Estimates for ideal, clean interfaces

Compound & Theory & Remark & Work of separation [J/m²] \\
\hline
CsBr(110)/Gd$_3$NbO$_7$(100) interface & surrogate r2SCAN+rVV10 & - & 0.86 \\
Pd$_2$Ge(10$\bar{1}$0)/Cu$_2$GeTe$_3$(121) interface & surrogate r2SCAN+rVV10 & - & 1.57 \\
ZrAl$_3$(101)/Pb(110) interface & surrogate r2SCAN+rVV10 & - & 1.59 \\
Sb(0001) on SiC(11−20) (4H structure) & surrogate r2SCAN+rVV10 & this method failed its lab check & 0.88 \\
Ru(0001)/FeBO$_3$(0001) interface & surrogate r2SCAN+rVV10 & this method failed a lab check: work of separation & 1.73 \\
Mn$_2$Au(001)/YAg(100) interface & surrogate r2SCAN+rVV10 & - & 2.87 \\
Ag$_3$Sn(001)/MgWO$_4$(010) interface & surrogate r2SCAN+rVV10 & this method failed a lab check: work of separation & 0.38 \\
AlB2-type YSi$_2$(11$\bar{2}$0)/RbHoS$_2$(0001) interface & surrogate r2SCAN+rVV10 & this method failed a lab check: work of separation & 0.32 \\